* Sr$_{3}$Zr$_{5}$ [P6$_{3}$/mmc]: ML-r²SCAN longitudinal wave speed c$_{L}$ 3.75 km/s
* Co$_{7}$Sn$_{8}$ [P2/m]: ML-r²SCAN longitudinal wave speed c$_{L}$ 4.70 km/s
* ScAg2Zr9 [R-3m]: ML-r²SCAN longitudinal wave speed c$_{L}$ 4.72 km/s
* Rb$_{2}$MoO$_{3}$(SeO$_{3}$) [Pnma]: ML-r²SCAN longitudinal wave speed c$_{L}$ 3.48 km/s
* Ti2TaZn6 [P6/mmm]: ML-r²SCAN longitudinal wave speed c$_{L}$ 5.42 km/s
* Ho$_{6}$Mn$_{9}$Mo$_{2}$WN$_{3}$ [Cmcm]: ML-r²SCAN longitudinal wave speed c$_{L}$ 4.56 km/s
* Ni$_{13}$Ge$_{9}$Rh$_{26}$ [I4/mmm]: ML-r²SCAN longitudinal wave speed c$_{L}$ 5.72 km/s
* Er$_{4}$RhN$_{3}$ [Pmmm]: ML-r²SCAN longitudinal wave speed c$_{L}$ 5.07 km/s
* Mg8Cu [I4/mmm]: ML-r²SCAN longitudinal wave speed c$_{L}$ 5.37 km/s
* RuIr3Ga4 [Pmmm]: ML-r²SCAN longitudinal wave speed c$_{L}$ 5.09 km/s
* Ti$_{2}$MnPdAu$_{2}$ [Pmmm]: ML-r²SCAN longitudinal wave speed c$_{L}$ 4.34 km/s
* YbRu$_{4}$Pt$_{12}$ [Im-3]: ML-r²SCAN longitudinal wave speed c$_{L}$ 4.41 km/s
* YPt$_{9}$In$_{2}$ [P4/mmm]: ML-r²SCAN longitudinal wave speed c$_{L}$ 4.14 km/s
* Sc$_{2}$RhZn [P2$_{1}$/m]: ML-r²SCAN longitudinal wave speed c$_{L}$ 4.83 km/s
* Y5Ir4Au [P4/mmm]: ML-r²SCAN longitudinal wave speed c$_{L}$ 3.96 km/s
* BaIrGa [P4/nmm]: ML-r²SCAN longitudinal wave speed c$_{L}$ 2.75 km/s
* Mn$_{9}$V$_{3}$B$_{4}$Rh$_{3}$C$_{3}$ [P4mm]: ML-r²SCAN longitudinal wave speed c$_{L}$ 6.81 km/s
* Ba$_{5}$ScZn$_{4}$ [P4/mmm]: ML-r²SCAN longitudinal wave speed c$_{L}$ 2.99 km/s
* BaPb2BrF5 [P4/nmm]: ML-r²SCAN longitudinal wave speed c$_{L}$ 3.07 km/s
* CaTi$_{4}$Sn$_{3}$O$_{12}$ [P4mm]: ML-r²SCAN longitudinal wave speed c$_{L}$ 5.47 km/s
* ScVCu$_{2}$B$_{4}$ [Amm2]: ML-r²SCAN longitudinal wave speed c$_{L}$ 8.28 km/s
* La$_{7}$Y$_{12}$Sb$_{9}$O$_{7}$ [I4/mmm]: ML-r2SCAN+rVV10 longitudinal wave speed c$_{L}$ 4.67 km/s
* Au$_{3}$GeSb [C2/m]: ML-r²SCAN longitudinal wave speed c$_{L}$ 2.92 km/s
* TiMn$_{3}$Fe$_{12}$B$_{12}$ [P1]: ML-r²SCAN longitudinal wave speed c$_{L}$ 7.91 km/s